Estimates for ideal, clean interfaces

Task: estimate the ML-predicted r²SCAN+rVV10 result for P6/mmm YGa2(0001) on Fm-3m Yb(110).
Answer: separation work 2.1 J/m2

Q: What does ML-predicted r²SCAN+rVV10 give for Tm(0001) on a MgH2(110) substrate (remark: this method failed a lab check: work of separation)?
A: The separation work is 1.7 J/m2.

Task: estimate the ML-predicted r²SCAN+rVV10 result for HfN(100) on a PtS(101) substrate (remark: this method failed a lab check: work of separation).
Answer: separation work 2.7 J/m2

Q: What does ML-predicted r²SCAN+rVV10 give for LaPb3(110) on a Cu6Sn5(100) substrate?
A: The separation work is 1.6 J/m2.

Q: What does ML-predicted r²SCAN+rVV10 give for Sr(10-11) on a CaAg(010) substrate?
A: The separation work is 0.9 J/m2.

Q: What does ML-predicted r²SCAN+rVV10 give for P6/mmm YB2(10-11) on Cmce KO(110) (remark: this method failed a lab check: work of separation)?
A: The separation work is 2.4 J/m2.

Task: estimate the ML-predicted r²SCAN+rVV10 result for the NiAl(110)–Mo-ended SrMoO3(001) (cubic perovskite structure) interface (remark: this method has passed no lab check, and failed one on pairs that react).
Answer: ideal work of separation (W_sep) 1.9 J/m2

Q: What does ML-predicted r²SCAN+rVV10 give for I4/mmm ZrH2(101) on I4/mmm Bi2O2Se(101) (remark: this method failed a lab check: work of separation)?
A: The separation work is 0.9 J/m2.